The ML-estimated lattice constant c of LaSb6 (lanthanum antimonide) (P4/nbm) has a value of 7.31 angstroms.

The ML-estimated band gap of YbK7Sb2S10 has a value of 2.3 eV.

The ML-estimated volume per atom of Ba4BiSbO has a value of 36.0 Å^3.

The ML-estimated refractive index of SiPbO4 has a value of 1.97.